Output of a DFT surrogate.

Calculations on the B1 KF(100)/hexagonal ZnO(0001)B interface, fit 2 with ML-r2SCAN+rVV10 (remark: this method failed a lab check) yield an interfacial work of separation of 0.93 J m⁻².
With ML-r2SCAN+rVV10, we obtain for the hexagonal Zr(0001)/cubic BeS(100) interface, fit 2 (remark: this method failed a lab check) an interfacial work of separation of 2.29 J m⁻².
With ML-r2SCAN+rVV10, we obtain for the rhombohedral B(11-20)/orthorhombic IrSi(011) interface (remark: this method failed a lab check) an interfacial work of separation of 3.11 J m⁻².
Calculations on the full-Heusler Co2FeAl(100)/cubic NaCl(100) interface, fit 2 with ML-r2SCAN+rVV10 (remark: this method failed a lab check) yield an interfacial work of separation of 0.49 J m⁻².
Calculations on the cubic LaS(100)/trigonal La2O3(0001) interface with ML-r2SCAN+rVV10 (remark: this method failed a lab check) yield an interfacial work of separation of 0.90 J m⁻².
Calculations on the NaCl-type NaI(100)/tetragonal YSi2(001) interface, fit 2 with ML-r2SCAN+rVV10 (remark: this method failed a lab check) yield an interfacial work of separation of 0.35 J m⁻².
With ML-r2SCAN+rVV10, we obtain for the hexagonal MoP(0001)/orthorhombic PtSi(011) interface (remark: this method failed a lab check) an interfacial work of separation of 3.87 J m⁻².
With ML-r2SCAN+rVV10, we obtain for Im-3m Na(110) on Fm-3m PtSn2(110) (remark: this method failed a lab check) an interfacial work of separation of 1.14 J m⁻².
With ML-r2SCAN+rVV10, we obtain for the tetragonal Ta2Ni(110)/rhombohedral Ni3C(10-14) interface (remark: this method failed a lab check) an interfacial work of separation of 5.83 J m⁻².
Calculations on the cubic Rb2Se(111)/chalcopyrite AgGaTe2(103) interface with ML-r2SCAN+rVV10 (remark: this method failed a lab check) yield an interfacial work of separation of 0.34 J m⁻².
Calculations on I4/mcm W5Si3(101) on Pm-3n Nb3Sn(100) with ML-r2SCAN+rVV10 (remark: this method failed a lab check) yield an interfacial work of separation of 4.55 J m⁻².
Calculations on the cubic PbF2(111)/orthorhombic Sr2Si(100) interface with ML-r2SCAN+rVV10 (remark: this method failed a lab check) yield an interfacial work of separation of 1.23 J m⁻².
Calculations on Fm-3m NdSe(100) on Fm-3m PrN(100) with ML-r2SCAN+rVV10 (remark: this method failed a lab check) yield an interfacial work of separation of 0.97 J m⁻².
Calculations on the cubic Rb2O(110)/tetragonal BaWO4(112) interface with ML-r2SCAN+rVV10 (remark: this method failed a lab check) yield an interfacial work of separation of 0.80 J m⁻².
With ML-r2SCAN+rVV10, we obtain for the tetragonal Ta2Ni(110)/hexagonal K3P(10-10) interface (remark: this method failed a lab check) an interfacial work of separation of 1.62 J m⁻².
Calculations on the tetragonal BaTiO3(110)/tetragonal Ga2AsP(100) [zincblende (110)] interface, fit 3 with ML-r2SCAN+rVV10 (remark: this method failed a lab check) yield an interfacial work of separation of 1.29 J m⁻².
With ML-r2SCAN+rVV10, we obtain for the cubic LaRh2(111)/cubic CdS(111)A interface (remark: this method failed a lab check) an interfacial work of separation of 2.23 J m⁻².
With ML-r2SCAN+rVV10, we obtain for the Cu3Au-type HfIr3(110)/cubic La2O3(110) interface (remark: this method failed a lab check) an interfacial work of separation of 2.35 J m⁻².
Calculations on the monoclinic ScAl3N4(010) [wurtzite (11-20)]/cubic Ge(100) interface, fit 2 with ML-r2SCAN+rVV10 (remark: this method failed a lab check) yield an interfacial work of separation of 1.45 J m⁻².
Calculations on the face-centered cubic Au(110)/rhombohedral Fe2O3(01-12) interface, fit 2 with ML-r2SCAN+rVV10 (remark: this method failed a lab check) yield an interfacial work of separation of 1.16 J m⁻².
Calculations on the rhombohedral Ga2O3(0001)/hexagonal BaAgSb(10-12) interface, fit 3 with ML-r2SCAN+rVV10 (remark: this method failed a lab check) yield an interfacial work of separation of 1.34 J m⁻².
With ML-r2SCAN+rVV10, we obtain for the tetragonal ScVO4(100)/cubic C(111) interface, fit 2 (remark: this method failed a lab check) an interfacial work of separation of 2.25 J m⁻².
Calculations on the body-centered cubic Li(110)/hexagonal PrBr3(10-10) interface with ML-r2SCAN+rVV10 (remark: this method failed a lab check) yield an interfacial work of separation of 0.40 J m⁻².
With ML-r2SCAN+rVV10, we obtain for the rutile-type RuO2(110)/cubic SiGe(110) interface (remark: this method failed a lab check) an interfacial work of separation of 2.82 J m⁻².